Estimates, from a fitted model

Columns: ML-estimated Young's modulus [GPa]; ML-estimated polycrystalline bulk modulus [GPa]
TiCuNi is 166 148
Zr3SiC2 is 298 174
Dy4Er5S13 is 93 82
CdGe0.98Si0.02As2 is 75 70
Ga3MnBi5 is 37.3 45.4
ErNi2B2 is 195 164
Ti0.92Hf0.08N (Fm-3m) is 456 299
AlCr4C3 is 276 200